cubic AuZn(110)/cubic Li2O(111), lattice match 2 was studied in ML-r²SCAN+rVV10 with HSE06 band edges (remark: this method failed a lab check), where its electron barrier height equals 4.82 eV. Ga3PdIr2Hf3 (No. 189) was studied in ML-DFT-r2SCAN, where its plasma frequency ω_p equals 3.30 eV. A substitutional Br impurity at the S site in TaAg7S6 (No. 7) was studied in ML-r²SCAN with HSE06 band edges (remark: further charges may be stable), where its donor level (0/+1) above E_v equals 1.67 eV. Within ML-DFT-r2SCAN, the crystalline HfTiC2/a-ZrO2 interface (remark: a learned potential made the glass; this method failed a lab check) is found to have an effective work function of 4.59 eV. Within ML-DFT-r2SCAN, Tl2SnHg3Rh4Au2 (Pnma) is found to have a predicted E_g of 0.00 eV. Within an ML model of a learned potential, amorphous Si0.48Sr0.32Ta0.2O1.229N0.367 is found to have a ρ of 4.44 g/cm^3. Within ML-DFT-r2SCAN, the (100) surface plane of IrTiAs (No. 62) is found to have a work function of 3.41 eV. Cu2Al9Cr (No. 123) was studied in ML-DFT-r2SCAN, where its predicted E_g equals 0.00 eV. Within ML-DFT-r2SCAN, C6H8O5 (No. 13) is found to have an electron effective mass of 5.8 mₑ. amorphous Si66Y20Ta14 oxide was studied in ML-r²SCAN+rVV10 (remark: a learned potential made the glass), where its E equals 73 GPa. Ga3Th4La3 (No. 186) was studied in ML-DFT-r2SCAN, where its plasma frequency ω_p equals 1.84 eV. The (112) surface plane of AlGa9Sc2 (No. 123) was studied in ML-DFT-r2SCAN, where its work function equals 4.16 eV.